At the ML-r2SCAN+rVV10 with HSE06 band edges level, the hexagonal CdSe(112̄0)/tetragonal BaAu₂O₄(112) interface shows a valence band offset E_v(CdSe) − E_v(BaAu₂O₄) of 0.68 eV. At the ML-r2SCAN with HSE06 band edges level, a NbNi₃/ZnS(110) Schottky junction (remark: this method failed a lab check) shows a Schottky barrier Φ_n of 1.31 eV. According to an ML model of a dielectric-dependent hybrid + spin-orbit coupling, a PbHfO₃/KTaₓNb₁₋ₓO₃ (x = 0.5) heterostructure (substrate: BaTiO₃(001)) (remark: this method failed a lab check) has a valence band offset E_v(PbHfO₃) − E_v(KTa₀.₅Nb₀.₅O₃) of 0.82 eV. According to ML-r2SCANh, SrMg₂Al₂N₄ (No. 8) has an ε_∞ of 4.65. At the ML-DFT-r2SCAN level, Ca₆La₅MgCu₂₆ (No. 123) shows a Drude plasma energy ħΩ_p of 3.46 eV. At the ML-DFT-r2SCAN level, the (001) facet of In₃Fe₂BC (No. 139) shows a work function φ of 3.94 eV. According to ML-DFT-PBEsol, the (100) facet of SbMo₃Al₄ (No. 123) has a surface formation energy of 1.48 J m⁻². According to ML-r2SCAN+rVV10, the (105) facet of CsCaGaAs₂ (No. 131) has an ionization potential of 2.96 eV. At the ML-r2SCAN+rVV10 level, the (112) facet of NdWCl₄ (No. 141) shows a surface formation energy of 0.30 J m⁻². According to ML-r2SCAN+rVV10, 1L-α-In₂Se₃ (octahedral In down)/TiC(100) has an unrelaxed interfacial cleavage energy of 0.57 J m⁻². At the ML-r2SCAN0 level, Gd₂Si₃O₉ (No. 2) (remark: without LO-TO splitting) shows a highest-frequency Γ mode without LO–TO splitting of 1130 1/cm. According to ML-r2SCAN with HSE06 band edges, N on O's site in LiGaW2O8 (P2/c) (remark: further charges may be stable) has a charge-state transition level (0/1-) referenced to the VBM of 1.97 eV. At the ML-DFT-r2SCAN level, the (20-1) surface of Gd2SiO5 (C2/c) shows an ionization potential of 6.30 eV. According to ML-DFT-r2SCAN, Y₃S₂Se (No. 71) has an electrical resistivity at 300 K of 31.9 μΩ·cm. At the ML-DFT-r2SCAN level, amorphous Al₂O₃ with a crystalline FeAlN₂ overlayer, interfacial oxygen 7 nm⁻² (remark: a learned potential made the glass; this method failed a lab check) shows a Φ_m,eff of 5.36 eV. According to ML-DFT-r2SCAN, amorphous ZrO₂ with a Si₃W overlayer (remark: a learned potential made the glass; this method failed a lab check) has a Φ_m,eff of 3.93 eV.